1. AgHg2Mn3 (P-3m1), (01-13) surface: an ML model of the study of adsorption in HSE06 (starting from r2SCAN+rVV10's structures) adsorption energy of S by HSE06 -1.5 eV
2. HfGa6Ge (P4/mmm), (001) surface: ML-RPBE adsorption energy of H by RPBE 0.3 eV
3. TiHf2O6 (Pbcn), (001) surface: ML-r2SCAN adsorption energy of CO by r2SCAN -0.6 eV
4. MnB4 (P63/mmc), (11-20) surface: ML-r2SCAN adsorption energy of F by r2SCAN -1.6 eV
5. Na2WO4 (sodium wolframate) (Fd-3m), (100) surface: ML-RPBE adsorption energy of H by RPBE 1.2 eV
6. Re3WZr2 (P6_3/mmc), (10-12) surface: ML-r2SCAN adsorption energy of H by r2SCAN -1.1 eV
7. CuInCrTe3 (Cmm2), (023) surface: an ML model of the study of adsorption in HSE06+D4 (starting from r2SCAN+rVV10's structures) adsorption energy of S by HSE06+D4 -0.2 eV
8. Pt4Cu10SmCa3 (P-3m1), (001) surface: ML-r2SCAN adsorption energy of N by r2SCAN 0.0 eV
9. Ru4CuZnTi6Hf (P3m1), (10-11) surface: ML-RPBE adsorption energy of O by RPBE -2.5 eV
10. GaCu2SrS4 (I-42m), (110) surface: ML-r2SCAN adsorption energy of Cl by r2SCAN -0.8 eV
11. Ti28As12Si2C21 (P-3), (0001) surface: ML-r2SCAN adsorption energy of OH by r2SCAN -0.3 eV
12. NiCoY (Imma), (001) surface: ML-r2SCAN adsorption energy of H by r2SCAN -1.0 eV
13. SnSi2P4 (I-42m), (001) surface: ML-RPBE adsorption energy of N by RPBE 0.5 eV
14. AgCoLa2N (P4/mmm), (001) surface: ML-RPBE adsorption energy of H by RPBE -0.4 eV
15. FeTh4C3 (Amm2), (001) surface: ML-RPBE adsorption energy of H by RPBE -0.7 eV
16. Ir20Mg3Si6 (Fm-3m), (111) surface: an ML model of the study of adsorption in HSE06+D4 (starting from r2SCAN's structures) adsorption energy of N by HSE06+D4 -0.7 eV